Surrogate-model predictions

At the ML-r²SCAN+rVV10 level, Ge4As2Te7(0001) (R-3m) on top of tin selenide (100) (Pnma) shows an interface separation energy of 0.33 J/m².
According to ML-r²SCAN+rVV10, YGa2(0001) (P6/mmm) on top of hafnium diboride (11-20) (P6/mmm) has an interface separation energy of 3.04 J/m².
At the ML-r²SCAN+rVV10 level, magnesium(0001)/Mo-terminated A15-structured trimolybdenum silicide (110) (remark: this method has passed no lab check, and failed one on pairs that react) shows a work of interfacial separation per unit area of 2.62 J/m².
According to ML-r²SCAN+rVV10, BiGaO3(001) (Pcca) on top of HZO(001) (P-1) [baddeleyite (001)] has an interface separation energy of 2.15 J/m².
According to ML-r²SCAN+rVV10, P4/mmm PdHg(110) on Im-3m Mo(100) has an interface separation energy of 3.15 J/m².
At the ML-r²SCAN+rVV10 level, Fd-3m Ge(111) on P-3m1 BaMg2Sb2(0001) shows an interface separation energy of 1.06 J/m².
At the ML-r²SCAN+rVV10 level, potassium bismuthide (0001) (P6_3/mmc) on top of lanthanum aluminate (0001) (R-3c) shows an interface separation energy of 0.79 J/m².
According to ML-r²SCAN+rVV10, SrSn(010) (Cmcm) on top of ErMg(100) (Pm-3m) has an interface separation energy of 1.12 J/m².
According to ML-r²SCAN+rVV10, strontium fluoride (111) (Fm-3m) on top of zirconia(101) (P4_2/nmc) has an interface separation energy of 0.98 J/m².
According to ML-r²SCAN+rVV10, Pd(111) on TaSi2(11−21) (C40 structure) (remark: this method has passed no lab check, and failed one on pairs that react) has a work of interfacial separation per unit area of 4.62 J/m².
At the ML-r²SCAN+rVV10 level, LaCu2(0001) (P6/mmm) on top of titanium(0001) (P6_3/mmc) shows an interface separation energy of 3.6 J/m².
At the ML-r²SCAN+rVV10 level, Ti8Se3(001) (C2/m) on top of platinum digermanide (010) (Pnnm) shows an interface separation energy of 2.46 J/m².
At the ML-r²SCAN+rVV10 level, I-42d CuAlS2(110) on Ama2 Sr2SnS4(100) shows an interface separation energy of 0.75 J/m².
At the ML-r²SCAN+rVV10 level, Pt2Ge(10-10) (P-62m) on top of Cu6Sn5(001) (C2/c) shows an interface separation energy of 2.62 J/m².
At the ML-r²SCAN+rVV10 level, tungsten diboride (0001) (P6_3/mmc) on top of SrIn2P2(0001) (P6_3/mmc) (remark: this method failed a lab check: work of separation) shows an interface separation energy of 2.65 J/m².
According to ML-r²SCAN+rVV10, hafnium diboride (10-11) (P6/mmm) on top of tungsten(100) (Im-3m) has an interface separation energy of 4.9 J/m².
According to ML-r²SCAN+rVV10, Im-3m K(110) on R-3m Sb(01-15) has an interface separation energy of 1.01 J/m².
At the ML-r²SCAN+rVV10 level, copper aluminum oxide (10-10) (P6_3/mmc) on top of zinc indium selenide (100) (I-4) shows an interface separation energy of 0.67 J/m².
At the ML-r²SCAN+rVV10 level, aluminum(111)/FeSi-structured rhodium silicide (110) (remark: this method has passed no lab check, and failed one on pairs that react) shows a work of interfacial separation per unit area of 2.26 J/m².
At the ML-r²SCAN+rVV10 level, Fm-3m ScSe(100) on Fd-3m MgIn2S4(100) (remark: this method failed a lab check: work of separation) shows an interface separation energy of 1.09 J/m².
According to ML-r²SCAN+rVV10, R-3 La4Ti3O12(0001) on Pbam Ca2SnO4(010) has an interface separation energy of 1.32 J/m².
At the ML-r²SCAN+rVV10 level, P63/mmc AuSn(10-11) on Pm-3m MgAu(111) shows an interface separation energy of 1.94 J/m².
According to ML-r²SCAN+rVV10, copper dialuminide (110) (I4/mcm) on top of osmium diphosphide (101) (Pnnm) (remark: this method failed a lab check: work of separation) has an interface separation energy of 2.82 J/m².
At the ML-r²SCAN+rVV10 level, Pd3Sn(111) (Pm-3m) on top of MgCu2(111) (Fd-3m) shows an interface separation energy of 3.06 J/m².
According to ML-r²SCAN+rVV10, LaMg2(110) (Fd-3m) on top of HgIn(11-20) (R-3m) has an interface separation energy of 1.99 J/m².
At the ML-r²SCAN+rVV10 level, nickel(001)/scheelite-structured lead tungstate (001) (remark: this method failed a lab check: a work of adhesion's change between two substrates) shows a work of interfacial separation per unit area of 1.34 J/m².
According to ML-r²SCAN+rVV10, tantalum nitride (100) (Fm-3m) on top of tantalum monoboride (111) (Cmcm) has an interface separation energy of 3.59 J/m².
According to ML-r²SCAN+rVV10, P-6m2 WC(11-20) on Cmcm NiB(010) has an interface separation energy of 4.13 J/m².
At the ML-r²SCAN+rVV10 level, NdCd(100) (Pm-3m) on top of carbon(110) (Fd-3m) (remark: this method failed a lab check: work of separation) shows an interface separation energy of 3.76 J/m².
At the ML-r²SCAN+rVV10 level, F-43m GaAs(110) on Pnma Ca3AsN(100) shows an interface separation energy of 0.64 J/m².
At the ML-r²SCAN+rVV10 level, NbRh3(100) (Pm-3m) on top of InGaP2(001) (P-4m2) [zincblende (100)] (remark: this method failed a lab check: work of separation) shows an interface separation energy of 3.91 J/m².
According to ML-r²SCAN+rVV10, zinc(0001)/C49-structured hafnium disilicide (111) (remark: this method has passed no lab check, and failed one on pairs that react) has a work of interfacial separation per unit area of 1.55 J/m².